# Predictions of a model fitted to DFT for known or invented materials (not first-principles results)

Ta3NbO8F4 in Pnnm, at 300 K / ML-r²SCAN / median free path (heat carriers) 8.8 nm
orthorhombic Sm₃GaO₆ in No. 36, at 300 kelvin / ML-r²SCAN / median free path (heat carriers) 63 nm
rhombohedral ordered BeCd₀.₅Hg₁.₅S₃ in No. 146, at 300 kelvin / ML-r²SCAN+rVV10 / median free path (heat carriers) 15.1 nm
Ga2S5 in I4/m, at 300 K / ML-r²SCAN+rVV10 / median free path (heat carriers) 57 nm
triclinic CuAuVO₅ in No. 2, at 300 kelvin / ML-r²SCAN / median free path (heat carriers) 21.2 nm
trigonal Sn₂As₂Se₅ in No. 164, at 300 kelvin / ML-r²SCAN+rVV10 / median free path (heat carriers) 4.7 nm
monoclinic KMgCl₃·6H₂O in No. 15, at 300 kelvin / ML-r²SCAN / median free path (heat carriers) 5.9 nm
orthorhombic KLiFe₃Te₂Se₂ in No. 62, at 300 kelvin / ML-r²SCAN+rVV10 / median free path (heat carriers) 15.4 nm
tetragonal TbVTe₄ in No. 141, at 300 kelvin / ML-r²SCAN / median free path (heat carriers) 20.9 nm
cubic Sr₂BiOsO₆ in No. 225, at 300 kelvin / ML-r²SCAN / median free path (heat carriers) 1.73 nm
monoclinic ordered CeHf₀.₅Ti₀.₅ClO₃ in No. 12, at 300 kelvin / ML-r²SCAN+U / median free path (heat carriers) 21.4 nm
triclinic Y₂Bi₄Pb₂O₁₁ in No. 2, at 300 kelvin / ML-r²SCAN / median free path (heat carriers) 15.0 nm